# A fitted model's guesses for known or invented materials (not calculations)

compound & method & remark & ideal work of separation (W$_{sep}$) [J m-2] \\
\hline
monoclinic NbTe$_2$(20-1)/β′-TaRu(111) & ML-r²SCAN+rVV10 & this method failed a lab check & 2.09 \\
trigonal Ti$_2$O(0001)/hexagonal La(0001) & ML-r²SCAN+rVV10 & this method failed a lab check & 2.88 \\